1. intermetallic Zr6Co3Rh2 (Pn-3m, cubic): ML-r²SCAN d(log moment)/d(log volume) 1.57